Estimates for ideal, clean interfaces

Task: estimate the ML-predicted r²SCAN+rVV10 result for Zr5Te6(10-10) (P-3m1) on NbAs(101) (I4_1md).
Answer: work of separation 1.5 J/m²

Task: estimate the ML-predicted r²SCAN+rVV10 result for CuAl(11-2) (C2/m) on V2GaC(10-10) (P6_3/mmc).
Answer: work of separation 2.4 J/m²

Q: What does ML-predicted r²SCAN+rVV10 give for V(110) (Im-3m) on Ta2Se3(10-1) (P2_1/m)?
A: The work of separation is 2.4 J/m².

Task: estimate the ML-predicted r²SCAN+rVV10 result for P6/mmm YbSi2(11-20) on P4132 Mo3Al2C(100).
Answer: work of separation 2.9 J/m²

Q: What does ML-predicted r²SCAN+rVV10 give for Co2AlSi2(0001) (P-3m1) on Sb(0001) (R-3m)?
A: The work of separation is 0.7 J/m².

Q: What does ML-predicted r²SCAN+rVV10 give for TbHg(100) (Pm-3m) on CrB(111) (Cmcm)?
A: The work of separation is 3.3 J/m².

Task: estimate the ML-predicted r²SCAN+rVV10 result for NbB2(10-11) (P6/mmm) on FeNi3(111) (Pm-3m).
Answer: work of separation 4.3 J/m²

Q: What does ML-predicted r²SCAN+rVV10 give for RuB2(100) (Pmmn) on Ni3N(10-11) (P6_322)?
A: The work of separation is 4.5 J/m².